Task: estimate the ML-r2SCAN result for Al1 As2 B1 H1 O9 Rb1 in #2 (remark: without LO-TO splitting).
Answer: highest-frequency Γ mode without LO–TO splitting 3146 1/cm

Q: What does ML-r2SCAN give for a dilute Si solute in Mg in Fm-3m?
A: The enthalpy of solution from the pure element is 0.09 eV.

Q: What does ML-r2SCAN with HSE06 band edges give for the point defect Sn_Ga in zinc indium gallium oxide ZnInGaO4 in #160 (remark: further charges may be stable)?
A: The (0/1+) donor level above the valence band is 2.98 eV.

Q: What does ML-r2SCAN+rVV10 give for a (001) slab of ordered ZnTe0.8S0.2 in #52?
A: The γ_surf is 0.41 J/m².